Estimated by a model fitted to DFT

Q: What does ML-estimated r2SCAN+rVV10 give for La2BiO2(101) (I4/mmm) deposited on CuGaS2(110) (I-42d) (remark: this method failed a lab check: work of separation)?
A: The work of interfacial separation is 0.81 J m-2.

Q: What does ML-estimated r2SCAN+rVV10 give for PtGe(001) (Pnma) deposited on MoO2(101) (P42/mnm)?
A: The work of interfacial separation is 1.56 J m-2.

Q: What does ML-estimated r2SCAN+rVV10 give for Cr2AlC(10-10) (P63/mmc) deposited on SrZn2As2(10-11) (P-3m1) (remark: this method failed a lab check: work of separation)?
A: The work of interfacial separation is 0.97 J m-2.

Task: estimate the ML-estimated r2SCAN+rVV10 result for NaScO2(10-14) (R-3m) deposited on Ag2MoO4(110) (Fd-3m).
Answer: work of interfacial separation 0.84 J m-2

Q: What does ML-estimated r2SCAN+rVV10 give for YCo5(11-21) (P6/mmm) deposited on Ge(100) (Fd-3m) (remark: this method failed a lab check: work of separation)?
A: The work of interfacial separation is 2.82 J m-2.

Q: What does ML-estimated r2SCAN+rVV10 give for Fd-3m LaPt2(110) on P4mm BaTiO3(110) (remark: this method failed a lab check: work of separation)?
A: The work of interfacial separation is 1.64 J m-2.

Task: estimate the ML-estimated r2SCAN+rVV10 result for Ba2PdF6(100) (Cmce) deposited on RuAs2(101) (Pnnm).
Answer: work of interfacial separation 0.91 J m-2

Q: What does ML-estimated r2SCAN+rVV10 give for Rh2P(111) (Fm-3m) deposited on Ni3B(010) (Pnma)?
A: The work of interfacial separation is 3.77 J m-2.

Task: estimate the ML-estimated r2SCAN+rVV10 result for Fd-3m YPt2(110) on Im-3m Ta(110).
Answer: work of interfacial separation 4.17 J m-2

Task: estimate the ML-estimated r2SCAN+rVV10 result for Cu(100) (Fm-3m) deposited on AgI(100) (F-43m) (remark: this method failed a lab check: work of separation).
Answer: work of interfacial separation 1.01 J m-2

Task: estimate the ML-estimated r2SCAN+rVV10 result for Fe2B(101) (I4/mcm) deposited on MoO2(001) (P42/mnm).
Answer: work of interfacial separation 2.15 J m-2

Q: What does ML-estimated r2SCAN+rVV10 give for Cr3C(001) (Pnma) deposited on YGe(001) (Cmcm)?
A: The work of interfacial separation is 3.35 J m-2.

Task: estimate the ML-estimated r2SCAN+rVV10 result for NiSb(10-11) (P63/mmc) deposited on CoSi2(111) (Fm-3m).
Answer: work of interfacial separation 2.5 J m-2

Q: What does ML-estimated r2SCAN+rVV10 give for LaNi2(100) (Fd-3m) deposited on HfS3(001) (P21/m) (remark: this method failed a lab check: work of separation)?
A: The work of interfacial separation is 1.83 J m-2.

Task: estimate the ML-estimated r2SCAN+rVV10 result for Pnma Ir2Si(001) on Fm-3m ErAs(100).
Answer: work of interfacial separation 2.47 J m-2

Q: What does ML-estimated r2SCAN+rVV10 give for Cu(001) on top of ZrO2(210) (polar orthorhombic hafnia structure) (remark: this method failed a lab check: a work of adhesion's change between two substrates)?
A: The work of separation (WoS) is 1.17 J m-2.

Q: What does ML-estimated r2SCAN+rVV10 give for TiSi2(021) (Cmcm) deposited on TaN(10-11) (P-62m)?
A: The work of interfacial separation is 2.77 J m-2.

Task: estimate the ML-estimated r2SCAN+rVV10 result for Fm-3m ThN(111) on I-42d AgAlTe2(101) (remark: this method failed a lab check: work of separation).
Answer: work of interfacial separation 1.88 J m-2

Task: estimate the ML-estimated r2SCAN+rVV10 result for TiS3(001) (P21/m) deposited on BaTe2(112) (I4/mcm).
Answer: work of interfacial separation 0.37 J m-2

Q: What does ML-estimated r2SCAN+rVV10 give for PdCu3(110) (Pm-3m) deposited on YNi2(110) (Fd-3m)?
A: The work of interfacial separation is 4.23 J m-2.

Q: What does ML-estimated r2SCAN+rVV10 give for Cmcm HfSi2(010) on R-3m SnSb2Te4(0001) (remark: this method failed a lab check: work of separation)?
A: The work of interfacial separation is 1.44 J m-2.

Q: What does ML-estimated r2SCAN+rVV10 give for CaSnO3(010) (Pnma) deposited on SrF2(110) (Fm-3m)?
A: The work of interfacial separation is 0.93 J m-2.

Q: What does ML-estimated r2SCAN+rVV10 give for ScPd3(100) (Pm-3m) deposited on WN(10-10) (P-6m2)?
A: The work of interfacial separation is 3.01 J m-2.

Q: What does ML-estimated r2SCAN+rVV10 give for Ag(110) (Fm-3m) deposited on Sr2TiO4(110) (I4/mmm) (remark: this method failed a lab check: work of separation)?
A: The work of interfacial separation is 0.71 J m-2.